Calculated results with some random noise added

At the approximate HSE06 level, substitutional Zn on the Ga sublattice in β-Ga2O3 shows a transition level below conduction band (0/-1) of 3.32 eV. According to approximate HSE06, a complex of Ti occupying one Mg site and N at a site normally held by O at nearest-neighbour separation in periclase (MgO) has a 0/-1 thermodynamic level below the CBM of 0.53 eV.